Estimates, from a fitted model

Columns: ML-estimated band gap [eV]; ML-estimated point of fusion [K]; ML-estimated atomic volume Ω [Å³/atom]; ML-estimated Debye characteristic temperature [K]; ML-estimated formation enthalpy [eV/atom]
Sb2Se8SnSr3 | 0.9 1100 28.2 200 -1.13
strontium sulfide SrS3 | 2.5 1100 22.6 290 -1.27
Tl2Sb2SeS3 | 1.5 730 27.0 150 -0.34
iron chloride FeCl | 2.7 850 19.20 210 -0.83
Sb3Ca10F3O13 | 4.3 1700 15.19 380 -2.99
Ba2SbAgTe5 (#36) | 0.9 1100 34.1 160 -0.94
OsAsO | 1.5 1700 13.33 450 -0.70
GaN0.89As0.11 | 2.4 2000 12.41 580 -0.61